Estimated by a model fitted to DFT

compound & symmetry & case & method & remark & result \\
\hline
wurtzite aluminium nitride & P6$_3$mc & tellurium dopant on a nitrogen site paired with a potassium interstitial defect & estimated HSE06 & - & binding energy for Te$_\text{N}^{2+}$ + K$_\text{i}^{1+}$ -> (Te$_\text{N}$–K$_\text{i}$)$^{3+}$ (positive = bound) -0.71 eV \\
4H-carborundum & - & silicon-on-carbon antisite defect paired with a copper interstitial defect & ML-estimated HSE06 & - & binding energy for Si$_\text{C}^{0}$ + Cu$_\text{i}^{1+}$ -> (Si$_\text{C}$–Cu$_\text{i}$)$^{1+}$ (positive = bound) 0.46 eV \\
corundum (aluminium oxide) & - & potassium interstitial defect paired with a native oxygen interstitial & ML-HSE06 & shallow levels aren't counted & (2+/1+) defect level above the top of the valence band 0.77 eV \\
rutile germanium oxide & P4$_2$/mnm & lithium dopant on a germanium site paired with a tungsten dopant on a germanium site & estimated HSE06 & - & binding energy for neutral defects (positive = bound) 5.99 eV \\
wurtzite ZnO & P63mc & interstitial Li next to interstitial Li & ML-HSE06 & - & binding energy for Li$_\text{i}^{1+}$ + Li$_\text{i}^{1+}$ -> (Li$_\text{i}$–Li$_\text{i}$)$^{2+}$ (positive = bound) -0.32 eV \\
monoclinic hafnium dioxide & P2$_1$/c & arsenic dopant on a hafnium site paired with a silicon dopant on a hafnium site & ML-predicted HSE06 & - & binding energy for As$_\text{Hf}^{3-}$ + Si$_\text{Hf}^{2-}$ -> (As$_\text{Hf}$–Si$_\text{Hf}$)$^{5-}$ (positive = bound) -0.41 eV \\
bixbyite indium sesquioxide & Ia$\bar{3}$ & molybdenum dopant on an indium site paired with a titanium dopant on an indium site & surrogate HSE06 & shallow levels aren't counted & (4+/3+) defect level above the top of the valence band 1.4 eV \\
zinc-blende GaP & F-43m & In on Ga's site next to O on P's site & ML-predicted HSE06 & shallow levels aren't counted & (1+/1-) defect level above the top of the valence band 1.3 eV \\
boron nitride & F$\bar{4}$3m & tantalum dopant on a boron site paired with a carbon interstitial defect & ML-HSE06 & - & binding energy for Fermi level in the middle of the gap (positive = bound) 2.01 eV \\
ordered Hf$_{0.5}$Zr$_{0.5}$O$_2$ & Pc & beryllium dopant on a hafnium site paired with a carbon dopant on a hafnium site, compositionally ordered alloy & estimated HSE06 & - & binding energy for Be$_\text{Hf}^{2-}$ + C$_\text{Hf}^{4-}$ -> (Be$_\text{Hf}$–C$_\text{Hf}$)$^{6-}$ (positive = bound) -0.38 eV \\
alpha-quartz SiO2 & P3221 & N on O's site next to a vacancy of Si & ML-HSE06 & - & binding energy for N$_\text{O}^{1+}$ + V$_\text{Si}^{0}$ -> (N$_\text{O}$–V$_\text{Si}$)$^{1+}$ (positive = bound) 4.84 eV \\
cubic scandium(III) oxide & - & tantalum dopant on a scandium site paired with a lithium interstitial defect & estimated HSE06 & - & binding energy for Ta$_\text{Sc}^{2+}$ + Li$_\text{i}^{1+}$ -> (Ta$_\text{Sc}$–Li$_\text{i}$)$^{3+}$ (positive = bound) -0.35 eV \\
m-zirconium oxide & - & oxygen vacancy paired with an iron interstitial defect & surrogate HSE06 & - & binding energy for V$_\text{O}^{2+}$ + Fe$_\text{i}^{2+}$ -> (V$_\text{O}$–Fe$_\text{i}$)$^{4+}$ (positive = bound) -0.21 eV \\
zinc-blende ZnSe & F$\bar{4}$3m & manganese interstitial migration, q=+2 & ML-r²SCAN & - & migration barrier 0.58 eV \\
c-elemental silicon & - & substitutional phosphorus impurity paired with a potassium interstitial defect & surrogate HSE06 & - & binding energy for P$_\text{Si}^{1+}$ + K$_\text{i}^{1+}$ + 2 e⁻ -> (P$_\text{Si}$–K$_\text{i}$)$^{0}$ (positive = bound) 0.08 eV \\
indium gallium zinc oxide & P2/m & cadmium dopant on an indium site paired with a manganese dopant on a zinc site, compositionally ordered alloy & ML-predicted HSE06 & - & binding energy for neutral defects (positive = bound) 1.02 eV \\
anatase titania & - & carbon dopant on an oxygen site paired with a calcium dopant on a titanium site & ML-estimated HSE06 & shallow levels aren't counted & (0/1-) defect level below the bottom of the conduction band 0.27 eV \\
rock-salt magnesia & Fm$\bar{3}$m & phosphorus interstitial migration, q=+5 & ML-predicted r²SCAN & - & migration barrier 3.38 eV \\
hexagonal gallium(III) nitride & - & hafnium dopant on a gallium site paired with a nickel dopant on a gallium site & ML-predicted HSE06 & - & binding energy for Hf$_\text{Ga}^{1+}$ + Ni$_\text{Ga}^{0}$ -> (Hf$_\text{Ga}$–Ni$_\text{Ga}$)$^{1+}$ (positive = bound) 0.03 eV \\
β-gallia & - & hafnium dopant on a gallium site paired with a cobalt interstitial defect & ML-estimated HSE06 & shallow levels aren't counted & (3+/2+) defect level above the top of the valence band 2.09 eV \\
β-trisilicon tetranitride & P6$_3$/m & titanium interstitial migration, q=0 & ML-estimated r²SCAN & - & migration barrier 0.66 eV \\
zinc-blende ZnTe & F$\bar{4}$3m & phosphorus interstitial migration, q=+1 & surrogate r²SCAN & - & migration barrier 0.55 eV \\
diamond-cubic carbon & Fd$\bar{3}$m & cobalt interstitial migration, q=+2 & ML-predicted HSE06 & - & migration barrier 1.21 eV \\
zinc-blende indium(III) phosphide & F$\bar{4}$3m & nitrogen dopant on a phosphorus site paired with an antimony dopant on an indium site & surrogate HSE06 & - & binding energy for neutral defects (positive = bound) 0.47 eV \\